Surrogate-model predictions for materials that may not exist.

ML-DFT-r2SCAN run on ZrSi4N (C2/c), (001) surface finished: tensile surface stress averaged over directions = 0.98 N/m
ML-r2SCAN+rVV10 run on In (101)/MoN-terminated MoN (11−20) (remark: this method failed a lab check) finished: work of adhesion (at most twice the metal's surface energy) = 1.03 J/m²